compound, space group, case, theory, remark, result
Ge1 Nb2 O12 Sr1 Th2, C2/c, -, ML-r²SCAN, without LO-TO splitting, top zone-centre optical mode 834 1/cm
Br1 H1 S1 Sr1, P63mc, (0001) facet, ML-r²SCAN, -, γ_surf 0.1 J/m²
"amorphous Ga-Zr-Si-O-N (cation ratio Ga:Zr:Si = 72:15:13, N/(N+O) = 0.21)", -, -, ML-r²SCAN, a learned potential made the glass, zero-frequency dielectric constant 13
amorphous Sn40Si29In26Ga5 oxide, -, -, ML-r²SCAN, a learned potential made the glass, zero-frequency dielectric constant 11
Bi deposited on ZnSe(001), -, -, ML-r²SCAN, -, specific interfacial energy 0.6 J/m²
C10H15AuClOP, P-1, -, ML-r2SCAN+rVV10, -, effective hole mass 7 mₑ
"amorphous Ba–W–P (64 at.% Ba, 14 at.% W and 22 at.% P)", -, -, ML-r²SCAN, a learned potential made the glass; the modulus is about 15% above a fully relaxed glass's, Young's modulus of elasticity 21 GPa
V(110) on a BP(110) substrate, -, -, ML-r2SCAN+rVV10 with HSE06 band edges, -, n-type SBH 1.2 eV
MoSi2 deposited on CdS(10-10), -, -, ML-r²SCAN, -, specific interfacial energy 1.9 J/m²
Ca3HfU2Tl6Se12, P2/m, temperature: 300, ML-r2SCAN+rVV10, -, "directionally averaged lattice thermal conductivity κl at room temperature for a monoisotopic composition (Peierls–Boltzmann equation, r2SCAN) 0.7 W/(m K)"
amorphous Co79P13Ge8 oxide, -, -, ML-r²SCAN, a learned potential made the glass, zero-frequency dielectric constant 11
Au(111) on a NiSi2(110) substrate, -, -, ML-r2SCAN+rVV10, this method failed a lab check, W_sep 2.3 J/m²